formula	space group	system	functional	remark	ionization potential [eV]
tetragonal Na2CdTiO4(001)	I-42m	-	ML-r2SCAN meta-GGA	-	4.64
Hf2Nb4ZnWO14	P312	(0001) surface	ML-r2SCAN meta-GGA	-	4.95
CrSnAsO6	P42nm	(100) surface	ML-r2SCAN+U+rVV10	-	7.44
cubic V26BeO27(110)	F-43m	-	ML-r2SCAN meta-GGA	-	3.02
orthorhombic Sr2BeP2(010)	Ibam	-	ML-r2SCAN+rVV10	-	2.85
tetragonal RaYHO2(110)	I4122	-	ML-r2SCAN meta-GGA	-	4.26
orthorhombic Dy2TeSe2(103)	Immm	-	ML-r2SCAN+rVV10	4f levels left out	5.41
triclinic zirconium(II) iodide (ZrI2)	P-1	(100)-oriented surface	ML-r2SCAN+rVV10	-	4.35
rhombohedral NiPdF6(01-12)	R-3	-	ML-r2SCAN meta-GGA	-	9.03
orthorhombic BeSiS3(110)	Ibam	-	ML-r2SCAN meta-GGA	-	6.54
orthorhombic K3Ag3Bi2(021)	Pbcn	-	ML-r2SCAN+rVV10	-	3.12
monoclinic ScAsP4(210)	P21/m	-	ML-r2SCAN meta-GGA	-	5.15
HfSnO4	I41md	(100) surface	ML-r2SCAN+rVV10	-	7.71
AgIrS2	Fd-3m	(111) surface	ML-r2SCAN+rVV10	-	4.86
rhombohedral MgSnB16O5(01-12)	R-3m	-	ML-r2SCAN meta-GGA	-	4.93
monoclinic ZnC4N2H14Cl4(11-3)	P21/c	-	ML-r2SCAN meta-GGA	-	6.98
Li2ZrAl7Ag7Se17	Pmc21	(010) surface	ML-r2SCAN meta-GGA	-	5.72
trigonal CdSnIrO6(0001)	P312	-	ML-r2SCAN meta-GGA	-	6.43
triclinic Dy2Te4SO14(231)	P-1	-	ML-r2SCAN meta-GGA	4f levels left out	6.67
monoclinic ordered Ba0.5Sr0.5Ga2O4(10-2)	P21/m	-	ML-r2SCAN meta-GGA	-	5.40
monoclinic BaBi2O4(001)	C2/m	-	ML-r2SCAN+U	-	5.04
monoclinic ordered CsI0.5Cl2.5(12-1)	P21/m	-	ML-r2SCAN meta-GGA	-	6.31
monoclinic BaAu3GaS4(010)	C2/c	-	ML-r2SCAN+rVV10	-	5.43
rhombohedral KNdS2(10-14)	R-3m	-	ML-r2SCAN+rVV10	4f levels left out	4.99